Machine-learning estimates, not calculations

Crystal  Space group  System  Functional  Remark  Result
crystalline InGaZnO4, with Ga and Zn ordered in rows  -  single Mg atom replacing Ga adjacent to substitutional W on the Ga site  ML-estimated HSE06  shallow levels aren't counted  transition level above valence band (+2/+1) 2.36 eV
3C-SiC  -  Br on Si's site next to Pt on Si's site  estimated HSE06  shallow levels aren't counted  +2/+1 level, VBM-referenced 0.73 eV
cubic BN  -  Mg_B-Zr_B complex  surrogate HSE06  shallow levels aren't counted  position of the +1/0 level above the VBM 0.45 eV
monoclinic HfO2  -  nearest-neighbour configuration of the Cu interstitial and an extra N atom between lattice sites  estimated HSE06  shallow levels aren't counted  thermodynamic +3/+2 level above the valence band 1.9 eV
fluorite CeO2  -  C on O's site next to Li on Ce's site  surrogate HSE06  shallow levels aren't counted  -3/-4 thermodynamic level (from VBM) 3.36 eV
tungstenite (WS2)  P63/mmc  Si_W-V_W pair  estimated HSE06  shallow levels aren't counted  0/-1 level relative to the VBM 0.25 eV
beta-Ga2O3  C2/m  interstitial Cu immediately neighbouring the In_Ga substitutional defect  ML-predicted HSE06  shallow levels aren't counted  +1/-1 level, VBM-referenced 4.05 eV
A-La2O3  -  Si on La's site next to Ta on La's site  estimated HSE06  shallow levels aren't counted  thermodynamic charge transition level (-1/-3) from the valence band 5.08 eV
rutile (titania)  -  complex of substitutional N on the O site and an interstitial vanadium atom  ML-estimated HSE06  shallow levels aren't counted  transition level above valence band (+2/+1) 2.15 eV
α-Al2O3  R-3c  Al vacancy in the first coordination shell of a vacancy left by a missing Al atom  estimated HSE06  shallow levels aren't counted  transition level above valence band (-5/-6) 2.99 eV
cubic GaAs  -  interstitial Cu atom and a single P atom replacing Ga on neighbouring sites  ML-HSE06  shallow levels aren't counted  thermodynamic charge transition level (+3/+1) from the valence band 0.25 eV
cubic Sc2O3  Ia-3  Mg on Sc's site next to Mn on Sc's site  ML-estimated HSE06  shallow levels aren't counted  +2/+1 level, VBM-referenced 0.27 eV
bixbyite In2O3  Ia-3  one F atom in an interstitial position directly beside one Lu atom in place of a host In atom  estimated HSE06  shallow levels aren't counted  transition level above valence band (+1/0) 0.17 eV
wurtzite GaN  -  nearest-neighbor pair of a Li_i interstitial and an O_N substitution  estimated HSE06  shallow levels aren't counted  +2/0 charge-state transition energy above the VBM 3.09 eV
alpha-quartz GeO2  P3121  Hf_Ge substitution paired with substitutional Mg on the Ge sublattice  ML-HSE06  shallow levels aren't counted  transition level above valence band (0/-1) 2.85 eV
tetragonal SrTiO3  I4/mcm  Ni occupying one Sr site adjacent to one Re atom in place of a host Ti atom  ML-predicted HSE06  shallow levels aren't counted  E(0/-1) − E_VBM 2.88 eV
alpha-quartz SiO2  P3221  Ca on Si's site next to Sn on Si's site  ML-predicted HSE06  shallow levels aren't counted  transition level above valence band (0/-1) 2.84 eV
cubic Y2O3  Ia-3  interstitial H atom as a nearest neighbour of Se at a site normally held by O  estimated HSE06  shallow levels aren't counted  +3/+1 level, VBM-referenced 1.07 eV
c-Si  -  sulfur substitutional paired with interstitial vanadium  ML-predicted HSE  shallow levels aren't counted  transition level above valence band (+1/0) 0.92 eV
m-ZrO2  -  Si on Zr's site next to W on Zr's site  surrogate HSE06  shallow levels aren't counted  ε(0/-1) above the valence band maximum 4.74 eV
cubic BAs  F-43m  O_As-Ta_B pair  ML-predicted HSE06  shallow levels aren't counted  energy of the +1/0 transition above the valence band top 1.22 eV
zinc-blende AlAs  -  complex of a single Na atom replacing Al and the Ge-on-Al substitution at nearest-neighbour separation  estimated HSE06  shallow levels aren't counted  +1/0 ionization level above the VBM 0.21 eV
zircon, ZrSiO4  -  nearest-neighbour configuration of Mo occupying one Si site and substitutional Ta on the Si site  ML-HSE06  shallow levels aren't counted  position of the +2/+1 level above the VBM 3.44 eV
wurtzite aluminum nitride  P63mc, hexagonal  defect pair of vanadium in an interstitial position and a Zn dopant on an Al site  ML-HSE06  shallow levels aren't counted  transition level above valence band (0/-1) 4.81 eV